Estimates, from a fitted model

# ML-estimated modulus of compression [GPa]; ML-estimated Debye temperature Θ_D [kelvin]
RbNiPO$_{4}$ | 55 386
SrNi2O4 | 131 405
ZrGeO (P4/nmm, no. 129) | 163 472
EuWSb4 | 56 209
Cs$_{3}$Ce$_{2}$Br$_{9}$ | 15.3 130
BiSnBr (P3m1, no. 156) | 24.7 129
Zr$_{3}$AlCN | 168 537
Na$_{5}$Hf$_{1.94}$Ge$_{0.06}$F$_{13}$ | 42.1 331
CaEuZr$_{2}$Te$_{6}$ | 40.5 186
TiAl$_{2}$Zn$_{2}$O$_{7}$ | 166 613
EuMg$_{2}$N$_{2}$ | 99 500
Nb$_{3}$Ga$_{0.9}$Si$_{0.1}$ | 187 295
Ta$_{2}$PbO$_{6}$ | 152 362
Li$_{0.7}$Na$_{0.3}$F | 58 602
IrSnO$_{3}$ | 206 376
V$_{5}$(GeRh)$_{2}$ | 194 410